amorphous Ge0.07As0.33Sb0.06Te0.54 by ML-r2SCAN+rVV10 (remark: a learned potential made the glass) -> formation energy 0.09 eV/atom
amorphous silicon-carbon-hydrogen (29 at.% Si, 64 at.% C and 7 at.% H, mass density 2.656 g cm⁻³) by ML-r2SCAN+rVV10 (remark: a learned potential made the glass) -> formation energy 0.42 eV/atom